Estimated by a model fitted to DFT

Compound  Theory  Remark  Work of separation [J/m²]
rhombohedral CaCN2(01-12) grown on orthorhombic GdAlO3(100)  ML-predicted r²SCAN+rVV10  -  1.8
P3121 IrGe4(0001) on Cmmm BiTi8O7(010)  ML-predicted r²SCAN+rVV10  -  2
cubic YZn(100) grown on cubic ScB12(110)  ML-predicted r²SCAN+rVV10  -  4.1
B20 PdGa(110) grown on cubic CsCl(110)  ML-predicted r²SCAN+rVV10  this method failed a lab check: work of separation  0.4
P-3m1 CaMg2As2(10-11) on F-43m CdS(100)  ML-predicted r²SCAN+rVV10  -  0.9
CsCl-type TmTl(110) grown on cubic Sr3SnO(110)  ML-predicted r²SCAN+rVV10  -  1.2
cubic V3Ge(110) grown on skutterudite IrAs3(110)  ML-predicted r²SCAN+rVV10  this method failed a lab check: work of separation  4.4
cubic ThN(110) grown on trigonal MgCl2(0001)  ML-predicted r²SCAN+rVV10  this method failed a lab check: work of separation  0.5
cubic HfO2(110) grown on cubic PbSe(110)  ML-predicted r²SCAN+rVV10  -  0.8
orthorhombic CaTi2O4(001) grown on δ-NbN(100)  ML-predicted r²SCAN+rVV10  -  1.7
tetragonal CuInSe2(110) grown on tetragonal TlInTe2(110)  ML-predicted r²SCAN+rVV10  -  0.8
cubic VN(100) grown on orthorhombic ScGe2(021)  ML-predicted r²SCAN+rVV10  -  1.3
P4/nmm ZrS(001) on Fm-3m ZrO2(111)  ML-predicted r²SCAN+rVV10  this method failed a lab check: work of separation  0.7
R-3m NiCl2(0001) on Fm-3m BaF2(111)  ML-predicted r²SCAN+rVV10  -  0.3
CuAu(101) on a CaCO3(10−14) (calcite type) substrate  ML-predicted r²SCAN+rVV10  this method failed a lab check: a work of adhesion's change between two substrates  0.6
tetragonal Pd4Se(100) grown on cubic BeSe(110)  ML-predicted r²SCAN+rVV10  this method failed a lab check: work of separation  1.5